crystal, method, remark, ideal work of separation [J m-2]
Li (110) on a NaTaO₃ (001) substrate, ML-r2SCAN+rVV10, this method failed a lab check, 1.48
Cd (0001) on a LaInO₃ (001) substrate, ML-r2SCAN+rVV10, this method failed a lab check, 0.77
Re (0001) on a Ti-terminated Ti₂AlC (0001) substrate, ML-r2SCAN+rVV10, this method failed a lab check, 5.46
Ta (110) on a V-terminated V₂AlC (0001) substrate, ML-r2SCAN+rVV10, this method failed a lab check, 5.39